Rough figures, taken from calculations and perturbed at random.

For Al on Zn's site next to a vacancy of Zn in InGaZnO4 (P2/m, an ordered alloy) (remark: the host may rearrange around Al_Zn–v_Zn(+2); a lower state of Al_Zn–v_Zn(+2) may be missing), the approximate HSE06 metastable trap depth Ec − Et (2+/+) is 2.2 eV.
Method: approximate r²SCAN; property: lowest calculated energy vs. the NN pair (charge 0, separation 4.71 Å); structure: a pair made of gallium at a substitutional site and nitrogen at a substitutional site in Ge; value: 0.6 eV.
Entry for F as an interstitial at the interface of Si0.5Ge0.5 on Si(110) (1.19×10¹⁴ per cm²) (remark: the alloy is an ordered stand-in): approximate HSE06 E(impurity at interface) − E(impurity in bulk Si) = -0.11 eV.
Within approximate HSE06, the segregation energy from bulk GaAs for Te replacing As at the interface between Al0.5Ga0.5As and the GaAs(001) substrate (2D concentration of 1.56×10¹⁴ atoms per cm²) comes to 0.00 eV.
As for a Σ11(113) grain boundary in Ir with substitutional S at the loose site, the segregation energy per defect with approximate r²SCAN comes out at about -1.24 eV.
With approximate r²SCAN, the lowest calculated energy vs. the NN pair (charge 0, separation 5.08 Å) for O on S's site next to a vacancy of Mo in 2H-MoS2 (P63/mmc) is 0.13 eV.
For Rh with Ni in solid solution (450 K), the approximate r²SCAN ΔG_seg at grain boundaries is about -0.29 eV.
The approximate r²SCAN result for the metastable trap level Et − Ev (-/2-) of a pair made of substitutional lanthanum on the hafnium site and copper at an interstitial site in baddeleyite-type HfO2 is 3.8 eV.
For a pair made of substitutional titanium on the hafnium site and an oxygen interstitial in m-HfO2, approximate HSE06 gives the trap level Et − Ev (3-/4-) as about 5.4 eV.
Turning to InGaP (In fraction 0.5)/GaAs on a (110) GaAs substrate, the approximate HSE06+SOC CBM of the second layer relative to the first layer amounts to about -0.31 eV.
